# Machine-learning estimates for materials that may not exist

ML-DFT-r2SCAN predicts that La4Pt2Rh (space group C2/m, no. 12) has a C66 of 18.0 GPa.

ML-DFT-r2SCAN predicts that tellurium diiodide (TeI2) (space group Ima2, no. 46) has a C66 of 5.8 GPa.

ML-DFT-r2SCAN predicts that In2Rh8Sb (space group C2/m, no. 12) has a C66 of 93.6 GPa.

ML-DFT-r2SCAN predicts that Ga4Pt3RuY2 (space group P-4m2, no. 115) has a C66 of 49.0 GPa.